Estimates only: a machine-learned model predicted what each named method would give, and no value below is a calculation or measurement. Some random noise has been added.

Estimated separation energy per unit area (after relaxation, impurity kept on the side that minimizes the energy) for the Sn(100)/MoN(0001) interface with 2.6 O atoms per square nanometre (remark: not checked against measurements) (estimated r²SCAN): about 0.9 J/m2.
For an interface holding 7.7 N atoms per square nanometre between Al(001) and HfC(110) (remark: not checked against measurements), the estimated r²SCAN work of adhesion (energy per area to part the interface into relaxed surfaces, leaving the impurity where the energy is lower) is about 2.63 J/m2.
If estimated r²SCAN is used for a layer of Li(110) on a substrate of Mo2C(111) with H at a dose of 6.1e14 cm^-2 sandwiched between them (remark: not checked against measurements), the resulting separation energy per unit area (after relaxation, impurity kept on the side that minimizes the energy) is about 2.5 J/m2.
With the estimated r²SCAN+rVV10 functional, the relaxed separation energy per unit area for PtCoO2(11-20) covered first with B at an areal density of 5.2 nm^-2 and then with Rh(111) (remark: this method has passed no lab check, and failed one on pairs that react) works out to 3.2 J/m2.
This section concerns Ta2O5(110) coated with Ir(001), with an amount of O equivalent to 1/3 ML at the boundary (remark: this method failed a lab check: a work of adhesion's change between two substrates), whose interfacial work of separation in estimated r²SCAN+rVV10 is 1.07 J/m2.
Modelling Sn(100) on LaOBr(001) with 12.6 atoms of B per square nanometre where the two meet (remark: not checked against measurements) with estimated r²SCAN, one finds that the relaxed separation work is about 0.11 J/m2.
The estimated r²SCAN+rVV10 interfacial work of separation for the W(110)/rock salt-type TaN(110) interface after the addition of 1.3e15 atoms/cm² of S (remark: this method has passed no lab check, and failed one on pairs that react) is 3.0 J/m2.
The interfacial work of separation (both surfaces relaxed, impurity retained by the one that binds it more strongly) obtained with estimated r²SCAN+rVV10 for Rh(111) on baddeleyite-type ZrO2(-111) with 5.3 atoms/nm² of Al between them (remark: this method failed a lab check: a work of adhesion's change between two substrates) is about 1.5 J/m2.
Question: For an interface holding Cl at an areal density of 9.6 nm^-2 between Ir(111) and SrF2(110) (remark: this method failed a lab check: a work of adhesion's change between two substrates), what is the relaxed interfacial work of separation in estimated r²SCAN+rVV10? Answer: about 0.5 J/m2.
Our estimated r²SCAN estimate of the relaxed work of adhesion for a layer of Cd(0001) on a substrate of V-terminated SrVO3(001) with 1.1e15 atoms/cm² of H sandwiched between them (remark: not checked against measurements) is 0.1 J/m2.
Here the relaxed work of separation (cost per unit area of detaching the film, with the impurity on the more favourable face) for an interface holding 10.4 atoms/nm² of Mg between Hf(0001) and CoSi(001) (remark: not checked against measurements) is given by estimated r²SCAN as 2.24 J/m2.
For reference, the estimated r²SCAN+rVV10 impurity-modified work of separation for the TiN(001)/CaF2(110) boundary decorated with Mn at a coverage of 0.11 ML (remark: this method failed a lab check: a work of adhesion's change between two substrates) is 0.9 J/m2.
This section concerns the Li(110)-on-B-terminated TiB2(0001) interface carrying S at an areal density of 12.6 nm^-2 (remark: this method has passed no lab check, and failed one on pairs that react), whose relaxed work of separation in estimated r²SCAN+rVV10 is about 0.5 J/m2.
With the estimated r²SCAN functional, the relaxed film-substrate work of separation for the Cu3Au(111)/CaF2(111) interface after the addition of Ti at a coverage of 1/4 ML (remark: not checked against measurements) works out to 0.92 J/m2.
This section concerns the Ni(001)/PdCoO2(01-12) stack with 9.4 C atoms per square nanometre between the layers (remark: not checked against measurements), whose separation energy per unit area (after relaxation, impurity kept on the side that minimizes the energy) in estimated r²SCAN is 0.98 J/m2.
In the estimated r²SCAN description of Au(111) on B-terminated NbB2(0001) with an amount of Ti equivalent to 0.92 ML between them (remark: not checked against measurements), the relaxed work of separation (cost per unit area of detaching the film, with the impurity on the more favourable face) is 3.90 J/m2.
At the estimated r²SCAN level, the relaxed work of separation for a film of La(001) on Nb2C(01-11) with Ti at a coverage of 1.50 ML at the interface (remark: not checked against measurements) is 2.14 J/m2.
The estimated r²SCAN+rVV10 value of the relaxed separation energy per unit area for Bi(0001)/HfSi2(111) with a sheet density of 5.3e14 S atoms per cm² between film and substrate (remark: this method has passed no lab check, and failed one on pairs that react) is 0.6 J/m2.
